## CrSeO$_{6}$(010) surface (Cc, No. 9)
ML-r2SCAN+rVV10 results
ionization energy: 8.72 eV

## Ga$_{2}$Si (gallium silicide) (C2/m, No. 12)
ML-r2SCAN results
formation energy: 0.09 eV per atom

## ordered Mg$_{0.5}$Cd$_{0.5}$SnAs$_{2}$ (I$\bar{4}$, No. 82), neutral Sn vacancy, at the Sn-rich extreme
ML-r2SCAN results
formation energy: 2.31 eV

## Zr$_{3}$AgCo$_{2}$Al$_{3}$ intermetallic (P$\bar{6}$2m, No. 189)
ML-r2SCAN results
bulk modulus: 133 GPa

## Cd$_{2}$SnO$_{4}$ (cadmium tin oxide) (Imma, No. 74)
ML-r2SCAN results
hole mass: 1.90 m_e

## GaAs/GaAs0.8125P0.1875 on InP(001)
ML-HSE06+SOC results
remark: this method failed a lab check
hole barrier from the first layer into the second: 0.03 eV

## Co$_{2}$PO$_{4}$F (Cc, No. 9)
ML-r2SCAN+U results
estimated band gap: 3.55 eV

## AuRh$_{6}$CuV$_{4}$Sc$_{4}$(100) surface (P$\bar{4}$m2, No. 115)
ML-r2SCAN+rVV10 results
surface energy: 2.07 J/m²

## YOF (P4/nmm), F vacancy, in the growth that favours it most
ML-r2SCAN with HSE06 band edges results
remark: further charges may be stable
formation energy with Fermi level in mid gap: -0.92 eV

## amorphous N44Ta26Hf21Nb9 oxide
ML-r2SCAN+rVV10 results
remark: a learned potential made the glass
density: 5.92 g/cm³

## YCaBaKTe$_{4}$ (P2/m, No. 10), Te-on-Ba antisite
ML-r2SCAN+rVV10 with HSE06 band edges results
remark: further charges may be stable
transition level above valence band (+1/0): 0.40 eV

## TaRh3 on diamond(111)
ML-r2SCAN with HSE06 band edges results
remark: this method failed a lab check
electron barrier: 4.26 eV

## Pr3Zn3Sn5Au3 (Pmmn)
ML-r2SCAN results
plasma frequency: 2.90 eV

## CsSn$_{2}$Cl$_{5}$ (cesium tin chloride) (I4/mcm, No. 140), (213) surface
ML-r2SCAN+rVV10 results
surface energy: 0.23 J/m²

## C12H18O7 (P-1)
ML-r2SCAN+rVV10 results
electron effective mass: 9.7 electron masses

## Cu$_{3}$Na$_{9}$B$_{11}$P$_{33}$ (P2$_{1}$/c, No. 14)
ML-r2SCAN+rVV10 results
hole mass: 1.54 m_e

## TaTi on amorphous Al2O3 with 7 O/nm² between them
ML-r2SCAN results
remark: a learned potential made the glass; this method failed a lab check
effective work function: 3.80 eV

## In$_{0.5625}$Al$_{0.25}$Ga$_{0.1875}$As–MgS$_{0.5}$Se$_{0.25}$Te$_{0.25}$ heterointerface, coherently strained to (001)-oriented GaSb
ML-HSE06+SOC results
remark: this method failed a lab check
hole barrier from the first layer into the second: 1.14 eV

## NbRh5 (Cmmm), (133) surface
ML-r2SCAN results
work function: 4.69 eV

## a-HfO$_{2}$/crystalline W$_{3}$ZrN$_{4}$ interface
ML-r2SCAN results
remark: a learned potential made the glass; this method failed a lab check
effective work function: 4.43 eV

## LiScIn intermetallic (P4/nmm, No. 129)
ML-r2SCAN+rVV10 results
shear modulus: 25.3 GPa

## InAlSb (25% In)–AlGaSb (43.75% Al) heterointerface, coherently strained to (001)-oriented GaSb
ML-HSE06+SOC results
remark: this method failed a lab check
hole barrier from the first layer into the second: -0.05 eV

## a-SiO$_{2}$/a-HfO$_{2}$ (oxide layer: 75% Cs + 25% Tl)
ML-r2SCAN results
remark: a learned potential made the glass; this method failed a lab check; the HfO2 is largely crystalline
threshold shift: -2.006 V

## Ca$_{3}$TiAu$_{2}$O$_{7}$ (calcium titanium gold oxide) (Cmce, No. 64), (101) surface
ML-r2SCAN results
surface energy: 0.82 J/m²

## Mo$_{3}$V$_{3}$Ba$_{4}$K$_{2}$O$_{18}$ (Pnma, No. 62)
ML-r2SCAN+U results
electron effective mass: 1.94 electron masses

## Zr2TiTe2 (I4/mmm)
ML-r2SCAN+rVV10 results
plasma frequency: 2.58 eV

## InRuF$_{6}$ (indium ruthenium fluoride) (R$\bar{3}$, No. 148), (10$\bar{1}$4) surface, from the bulk band edges
ML-r2SCAN results
ionization energy: 7.02 eV

## MgLaO2I (Cmcm)
ML-r2SCAN results
electronic permittivity: 4.11

## Pnma SrGd2O4(100) on I4/mmm Ba2ZnN2(110)
ML-r2SCAN+rVV10 with HSE06 band edges results
remark: 4f levels left out
valence offset (film less substrate): -1.98 eV

## Rb$_{2}$LaNpO$_{6}$ (rubidium lanthanum neptunium oxide) (Fm$\bar{3}$m, No. 225), T = 300 K
ML-r2SCAN results
isotopically pure lattice thermal conductivity: 3.8 W/(m K)

## La$_{3}$Pd$_{7}$P$_{4}$ (lanthanum palladium phosphide) (C2/m, No. 12), (131) surface
ML-r2SCAN results
work function: 3.62 eV

## WF$_{4}$ (tungsten fluoride) (P$\bar{1}$, No. 2)
ML-r2SCAN+U+rVV10 and HSE06 results
static dielectric constant: 5.91